Estimated by a model fitted to DFT

formula & space group & system & functional & remark & result \\
\hline
4H-SiC & P63mc & C on Si's site next to Li on Si's site & ML-HSE06 & - & binding energy of the complex ((C$_{\mathrm{Si}}$–Li$_{\mathrm{Si}}$)′′′ from C$_{\mathrm{Si}}^{×}$ + Li$_{\mathrm{Si}}$′′′, positive if bound) 0.09 eV \\
alpha-CaF$_2$ & - & Ca-site K neighboring interstitial Mn & ML-predicted HSE06 & - & binding energy of the complex ((K$_{\mathrm{Ca}}$–Mn$_{\mathrm{i}}$)$^{••••}$ from K$_{\mathrm{Ca}}^{×}$ + Mn$_{\mathrm{i}}^{••••}$, positive if bound) 0.94 eV \\
monoclinic HfO$_2$ & P2$_1$/c & O-site F neighboring interstitial C & surrogate HSE06 & - & binding energy of the complex (Fermi level at the host's own trapped hole's level, positive if bound) -0.95 eV \\
tetragonal SnO & - & Ti interstitial migration, charge state +4 & ML-predicted r2SCAN & - & migration barrier 1.04 eV \\
alpha-quartz SiO2 & P3221 & Fe on Si's site next to Zn on Si's site & ML-HSE06 & shallow levels aren't counted & donor ionization energy (+/0) 7.04 eV \\
wurtzite GaN & - & Ga-site Na neighboring Ga-site Sn & surrogate HSE06 & - & binding energy of the complex ((Na$_{\mathrm{Ga}}$–Sn$_{\mathrm{Ga}}$)$^{×}$ from Na$_{\mathrm{Ga}}$′ + Sn$_{\mathrm{Ga}}^{•}$, positive if bound) 0.6 eV \\
beta-Ga2O3 & C2/m & Ge on Ga's site next to Zn on Ga's site & ML-predicted HSE06 & shallow levels aren't counted & E$_c$ − ε(2+/+) 3.85 eV \\
ZrO2 & P42/nmc & Ti migration by the interstitial mechanism, tetragonal, charge 0 & ML-estimated r2SCAN & - & migration barrier 1.7 eV \\